Surrogate-model predictions

Within surrogate HSE06, a complex of substitutional bismuth on the silicon sublattice and a manganese interstitial in 4H-SiC is found to have an association energy for Bi_Si(+1) + Mn_i(+2) → Bi_Si–Mn_i(+3) of -0.89 eV.
Within surrogate HSE06, barium at a hafnium site paired with fluorine substituting for oxygen in ferroelectric orthorhombic HfO2 is found to have a binding energy, neutral complex from neutral partners of 4.82 eV.